Estimates from a network trained on simulations for possibly hypothetical materials (not simulated directly).

We ran ML-r²SCAN on the Pt7Cu–GaSb(001) interface and found that its interface energy is -0.75 J/m^2.

When the TiS–AlN(0001) interface is calculated with ML-r²SCAN, the interface energy is 1.54 J/m^2.

When the ZrPd3–3C-SiC(001) interface is calculated with ML-r²SCAN, the interface energy is 1.60 J/m^2.

When the HfSn–GaSb(001) interface is calculated with ML-r²SCAN, the interface energy is 0.48 J/m^2.

When the ScAu–Cd2SeTe(110) interface is calculated with ML-r²SCAN, the interface energy is -0.38 J/m^2.

When the Ti3AlC2–4H-SiC(000-1) interface is calculated with ML-r²SCAN, the interface energy is -1.53 J/m^2.

We ran ML-r²SCAN on PtGe2 on SiGe(001) and found that its interface energy is 0.70 J/m^2.

When the Pt7Cu–InAlAs2(110) interface is calculated with ML-r²SCAN, the interface energy is -0.42 J/m^2.

We ran ML-r²SCAN on the Mo–diamond(001) interface and found that its interface energy is 4.08 J/m^2.

When Pt5Ga3 on α-Ga2O3(0001) is calculated with ML-r²SCAN, the interface energy is 1.15 J/m^2.

When HfNi2Ga on GaN(0001) is calculated with ML-r²SCAN, the interface energy is 1.00 J/m^2.

We ran ML-r²SCAN on the Lu3Si5–AlGaN2(000-1) interface and found that its interface energy is 0.03 J/m^2.

When the RuSb–InP(110) interface is calculated with ML-r²SCAN, the interface energy is 0.55 J/m^2.

We ran ML-r²SCAN on the PdSb–GaSb(001) interface and found that its interface energy is 0.57 J/m^2.

When the Ta2Ni–InAlAs2(110) interface is calculated with ML-r²SCAN, the interface energy is 0.92 J/m^2.

We ran ML-r²SCAN on Ta2B on AlGaN2(10-10) and found that its interface energy is 1.73 J/m^2.

We ran ML-r²SCAN on the Nb3Ir–AlAs(001) interface and found that its interface energy is 1.12 J/m^2.

We ran ML-r²SCAN on the Y3Si5–GaN(000-1) interface and found that its interface energy is 0.26 J/m^2.

When the PdCu–ZnSe(110) interface is calculated with ML-r²SCAN, the interface energy is 0.83 J/m^2.

When the RuB2–Ga2AsSb(001) interface is calculated with ML-r²SCAN, the interface energy is 1.35 J/m^2.

We ran ML-r²SCAN on the V2H–diamond(111) interface and found that its interface energy is 2.53 J/m^2.

We ran ML-r²SCAN on the LaGa2–AlN(10-10) interface and found that its interface energy is 1.75 J/m^2.

When the Hf5Sn3–c-BN(001) interface is calculated with ML-r²SCAN, the interface energy is 2.83 J/m^2.

When the Fe3Si–Si(111) interface, with segregated Zn is calculated with ML-r²SCAN, the interface energy is 1.61 J/m^2.